Estimated by a model fitted to DFT

{"compound": "bulk hexagonal BN", "system": "interstitial potassium paired with a Ni_i interstitial", "method": "ML-predicted HSE06", "remark": "shallow levels aren't counted", "energy of the 0/-1 transition below the conduction band bottom [eV]": 1.24}